ML estimates (not first-principles results):

Within ML-HSE06 with spin–orbit coupling, the MgSe/Ge0.875Si0.125 heterojunction on Si0.5Ge0.5(110) (remark: this method failed a lab check) is found to have an electron barrier from the first layer into the second of -0.2 eV.
Within ML-r2SCAN, an isolated Mg solute atom in Ga (space group Fm-3m) is found to have a heat of solution from its element of -0.1 eV.
Ti2AuC MAX phase was studied in ML-r²SCAN, quasi-harmonic to first order, where its mean linear thermal expansion at 300 K by r2SCAN equals 9 10⁻⁶/K.
the Ga0.9375Al0.0625As/MgSe0.5S0.5 heterojunction on InP(001) was studied in ML-HSE06 with spin–orbit coupling (remark: this method failed a lab check), where its hole barrier from the first layer into the second equals 2.1 eV.
RaSe2 (space group C2/c) was studied in ML-HSE06, where its estimated band gap equals 1.7 eV.
Within ML-r2SCAN, ScSb on CdTe(001) is found to have an interface energy of 0.0 J/m².
CsErMgS3 (space group Cmcm) was studied in ML-HSE06 (remark: 4f levels left out), where its estimated band gap equals 3.9 eV.
Within ML-HSE06, LaPtNiSi2 (space group I-4m2) is found to have an estimated band gap of 0.0 eV.
Within ML-r²SCAN+rVV10, AgCd2AlSe4(010) (space group Pmn2_1) (from the bulk band edges) is found to have an ionization energy of 6.0 eV.
Within ML-r²SCAN+rVV10, I4/mmm TiAl3(101) on Pnma Pt3Ge2(001) (remark: this method failed a lab check) is found to have a work of separation of 3.4 J/m².
Within ML-r²SCAN with HSE06 band edges, an O vacancy defect in La2Zr2O7 (space group P-1) (remark: further charges may be stable) is found to have a transition level above valence band (+1/0) of 4.3 eV.
Within ML-r2SCAN, PtSi15Te8Se8 (space group P1) is found to have a formation energy of -0.1 eV per atom.